# Properties predicted by machine learning (not first-principles results)

Within an ML model of a dielectric-dependent hybrid + spin-orbit coupling, a KTaO3/SrHfxTi1−xO3 (x = 0.5) heterostructure on a (001) SrSn0.75Ti0.25O3 substrate (remark: this method failed a lab check) is found to have a valence band step from SrHf0.5Ti0.5O3 to KTaO3 of 0.08 eV.

Within an ML model of a dielectric-dependent hybrid + spin-orbit coupling, a KTaO3/Ca0.5Pb0.5Sn0.75Ge0.25O3 heterostructure on a (001) SrTiO3 substrate (remark: this method failed a lab check) is found to have a valence band step from Ca0.5Pb0.5Sn0.75Ge0.25O3 to KTaO3 of -1.09 eV.

a β-Al0.25In0.25Ga1.5O3/β-AlGaO3 heterostructure on a (−201) β-Al0.5In0.25Ga1.25O3 substrate was studied in an ML model of a dielectric-dependent hybrid + spin-orbit coupling (remark: this method failed a lab check), where its valence band step from β-AlGaO3 to β-Al0.25In0.25Ga1.5O3 equals 0.27 eV.

a BaHfxTi1−xO3 (x = 0.5)/BaHfxSn1−xO3 (x = 0.5) heterostructure on a (001) BaSnO3 substrate was studied in an ML model of a dielectric-dependent hybrid + spin-orbit coupling (remark: this method failed a lab check), where its valence band step from BaHf0.5Sn0.5O3 to BaHf0.5Ti0.5O3 equals 0.47 eV.

Within an ML model of a dielectric-dependent hybrid + spin-orbit coupling, a β-Ga2O3/β-Al1.25In0.5Ga0.25O3 heterostructure on a (010) β-In0.25Ga1.75O3 substrate (remark: this method failed a lab check) is found to have a valence band step from β-Al1.25In0.5Ga0.25O3 to β-Ga2O3 of 0.18 eV.

LaScO3/Ba0.5Pb0.5HfO3 on NaNbO3(001) was studied in an ML model of a dielectric-dependent hybrid + spin-orbit coupling (remark: this method failed a lab check), where its valence band step from Ba0.5Pb0.5HfO3 to LaScO3 equals -0.46 eV.

Within an ML model of a dielectric-dependent hybrid + spin-orbit coupling, CaSnO3/Ba0.5Pb0.5TiO3 on SrTiO3(001) (remark: this method failed a lab check) is found to have a valence band step from Ba0.5Pb0.5TiO3 to CaSnO3 of -1.85 eV.

Within an ML model of a dielectric-dependent hybrid + spin-orbit coupling, a Ca0.5Pb0.5Zr0.5Hf0.5O3/SrTiO3 heterostructure on a (001) Ba0.5Pb0.5TiO3 substrate (remark: this method failed a lab check) is found to have a valence band step from SrTiO3 to Ca0.5Pb0.5Zr0.5Hf0.5O3 of 0.76 eV.

Within an ML model of a dielectric-dependent hybrid + spin-orbit coupling, a β-Al0.25In0.25Ga1.5O3/β-Al1.25In0.5Ga0.25O3 heterostructure on a (010) β-In0.25Ga1.75O3 substrate (remark: this method failed a lab check) is found to have a valence band step from β-Al1.25In0.5Ga0.25O3 to β-Al0.25In0.25Ga1.5O3 of 0.17 eV.

a SrGeO3/LaAlO3 heterostructure on a (001) Sr0.5Pb0.5Ti0.75Ge0.25O3 substrate was studied in an ML model of a dielectric-dependent hybrid + spin-orbit coupling (remark: this method failed a lab check), where its valence band step from LaAlO3 to SrGeO3 equals -0.02 eV.

Ba0.5Ca0.5Sn0.75Ti0.25O3/LaAl0.25Sc0.75O3 on Ba0.5Ca0.5Sn0.75Ti0.25O3(001) was studied in an ML model of a dielectric-dependent hybrid + spin-orbit coupling (remark: this method failed a lab check), where its valence band step from LaAl0.25Sc0.75O3 to Ba0.5Ca0.5Sn0.75Ti0.25O3 equals -0.55 eV.

Within an ML model of a dielectric-dependent hybrid + spin-orbit coupling, a LaGaO3/PbSnO3 heterostructure on a (001) KTaO3 substrate (remark: this method failed a lab check) is found to have a valence band step from PbSnO3 to LaGaO3 of -0.54 eV.